These calculated values have been blurred a little, so none is exact.

For N migration by the vacancy mechanism in SiC (F-43m, 3C, on Si's site, paired with a vacancy of Si, charge +1, unpaired electrons: 2) (remark: In r2SCAN a form with the empty site further from the guest, or the host further rearranged, lies up to 0.4 eV below the lowest compact form; In r2SCAN the search met a form with two or more host atoms on other elements' sites, 6.0 eV under the path's top; The r2SCAN search in 128 sites also met a path whose top is at only about 4.5 eV), we find the approximate HSE06 three-dimensional migration energy to be about 5.14 eV.
Approximate r2SCAN puts the Qd for Mn migration by the vacancy mechanism in Ti (P63/mmc, hcp, on Ti's site, paired with a vacancy of Ti) at about 3.10 eV.
Going by approximate r2SCAN+rVV10 with HSE06 band edges, the ΔEv (MoS₂ relative to MoSe₂) for MoSe2 on MoS2 (remark: this method failed a lab check: barrier for holes) should be -0.4 eV.
The short answer is that the approximate r2SCAN E_rel (lowest found at r = 4.07 Å, q = 0, zero at the nearest pair) for a Ta–N defect pair (Ta_Hf–N_O) in ferroelectric orthorhombic hafnium oxide is about 0.44 eV.
This section concerns a Zn–C defect pair (Zn_Al–C_Al) in corundum (alumina), whose pairing energy ((C_Al-Zn_Al)¹⁻ formed from C_Al⁰ + Zn_Al¹⁻, > 0 is attractive) in approximate r2SCAN is about 0.5 eV.
Property: three-dimensional migration energy; system: interstitial Ar (Arᵢ) diffusion in diamond-cubic silicon (q=0); approximate r2SCAN value: about 1.76 eV.
In approximate HSE06, the highest TS energy among impurity hops associated with V_P-mediated N_P diffusion in zinc-blende indium phosphide (q=-1) is 1.92 eV.
We consider the In-for-Al or In-for-Ga substitution at the heterointerface of AlAs on (001)-oriented GaAs (1.56 × 10¹⁴ atoms per square centimeter), for which the approximate r2SCAN dopant energy at the interface relative to that in bulk AlAs is 0.0 eV.
For interstitial Ta (Taᵢ) diffusion in zinc-blende boron arsenide (q=0, unpaired electrons: 1), the three-dimensional migration energy expected from approximate r2SCAN is about 3.3 eV.
